Values estimated by a neural network for materials that may not exist

Q: What does ML-DFT-r2SCAN give for rhombohedral LuMg2O6V (R3)?
A: The predicted least direct gap is 2.3 eV.

Q: What does ML-DFT-r2SCAN give for VAu2Zn3 (Cmmm)?
A: The log moment slope with log volume is 1.2.